Estimates for ideal, clean interfaces

Calculations on Fm-3m InTe(110) on P6/mmm NbB2(10-11) with ML-estimated r2SCAN+rVV10 yield an interfacial work of separation of 1.4 J/m².